Values estimated by a neural network for real and hypothetical materials (not simulated directly).

ML-DFT (r2SCAN) run on Ba₁₆CrSi₁₆Ge₁₇ in P2₁ finished: mean acoustic wave velocity = 2.7 km/s